rhombohedral Ir4Sn8Ag2Cr4V3 [R-3m] by ML-r2SCAN => unscreened plasma energy of free electrons 2.28 eV
MnIn2SbO6 [R3] by ML-r2SCAN => bulk over shear modulus 2.73